Surrogate-model predictions

formula, method, remark, work of separation [J m-2]
YB4(100) [P4/mbm]/CaZn2P2(0001) [P-3m1], ML-r2SCAN+rVV10, this method failed a lab check: work of separation, 2.1
TiGa3(112) [I4/mmm]/Mo2B(101) [I4/mcm], ML-r2SCAN+rVV10, -, 3.8
Ta(100) [Im-3m]/SiO2(10-11) [P3221], ML-r2SCAN+rVV10, this method failed a lab check: work of separation, 3.2
TiSi(110) [Pnma]/CuAlS2(110) [I-42d], ML-r2SCAN+rVV10, this method failed a lab check: work of separation, 1.3